Calculated results with some random noise added

Compound & System & Method & Remark & Binding energy (positive if they attract) (Ca_Hf(0) + Ta_Hf(+1) → Ca_Hf–Ta_Hf(+1)) [eV] \\
\hline
monoclinic HfO2 & Ta atom occupying a Hf site beside Ca at a Hf site & approximate HSE06 & the host may rearrange around Ca_Hf–Ta_Hf(+1); the host may rearrange around Ca_Hf(0) & 0.08 \\